Estimated by a model fitted to DFT

- rhombohedral yttrium oxyfluoride, Pt interstitial migration, +2 charge state: estimated HSE06 migration barrier 2.07 eV
- tetragonal zirconia, Sb interstitial migration, +5 charge state: estimated HSE06 migration barrier 2.82 eV
- tetragonal tin monoxide, Re interstitial migration, +2 charge state: ML-estimated r²SCAN migration barrier 1.29 eV
- α-quartz germanium dioxide, W interstitial migration, +6 charge state: estimated HSE06 migration barrier 1.8 eV
- bixbyite yttrium oxide, V_Y-mediated Li_Y diffusion, -5 charge state: surrogate r²SCAN migration barrier 1.97 eV
- 3C-silicon carbide, V_C-mediated Re_C diffusion, +1 charge state: ML-estimated r²SCAN migration barrier 5.47 eV
- cuprite cuprous oxide, Ag interstitial migration, +2 charge state: ML-predicted r²SCAN migration barrier 0.42 eV
- anatase titanium dioxide, Ta interstitial migration, +3 charge state: surrogate r²SCAN migration barrier 1.84 eV
- wurtzite gallium nitride, Y interstitial migration, +1 charge state: ML-estimated HSE06 migration barrier 1.6 eV
- θ-alumina, F interstitial migration, +1 charge state: ML-predicted HSE06 migration barrier 1.9 eV
- orthorhombic disilicon dinitride oxide, I interstitial migration, +3 charge state: ML-estimated HSE06 migration barrier 1.08 eV
- β-gallium oxide, V_Ga-mediated La_Ga diffusion, -3 charge state: ML-predicted HSE06 migration barrier 2.34 eV
- diamond-cubic carbon, V_C-mediated F_C diffusion, neutral: surrogate r²SCAN migration barrier 5.28 eV
- bulk 2H-molybdenum disulfide, H interstitial migration, +1 charge state: surrogate r²SCAN migration barrier 0.55 eV
- ZnSe [F-43m], Hf migration by the vacancy mechanism, zinc-blende, on Zn's site, paired with a vacancy of Zn, charge -2: ML-predicted r²SCAN migration barrier 1.68 eV
- diamond-cubic silicon, C interstitial migration, -2 charge state: ML-predicted r²SCAN migration barrier 0.68 eV